Predictions of a model fitted to DFT for real and hypothetical materials (not first-principles results)

[ML-r²SCAN] SrYMn2Al12 (#82): formation energy from the elements = -0.23 eV per atom
[ML-r²SCAN] non-crystalline Mo59N41 (remark: a learned potential made the glass): E_form = -0.19 eV per atom
[ML-r²SCAN] ScZrZn2 (#38): formation energy from the elements = -0.30 eV per atom
[ML-r²SCAN+rVV10] Rb2NiO2 (#19): shear modulus μ = 12.1 GPa
[ML-r²SCAN] Sr3In2Cu4 (#156): formation energy from the elements = -0.18 eV per atom
[ML-HSE06] Ta3SbIr2Se6 (#156): estimated VBM–CBM gap = 0.00 eV
[ML-r²SCAN+rVV10] Ba2Sr3CaSe4S2 (#18): formation energy from the elements = -2.38 eV per atom
[ML-r²SCAN] PdFeGe (P-3m1), Fe and Pd on each other's sites, charge: 0: swap energy ΔE_swap for two nearby atoms = 0.23 eV
[ML-r²SCANh] InO (#139): static k value = 9.5
[ML-r²SCAN+rVV10 with HSE06 band edges] corundum-structured Al2O3(11−20)/Li(110) interface: Schottky barrier height for electrons = 2.28 eV
[ML-r²SCAN+rVV10] HgIn(11-20) [R-3m] deposited on MoSi2(101) [I4/mmm], lattice match 3 (remark: this method failed a lab check): ideal work of separation (W_sep) = 1.77 J m-2
[ML-r²SCAN] ErPSe4 (001) (#2) (remark: 4f levels left out): valence band maximum below the vacuum level = 6.22 eV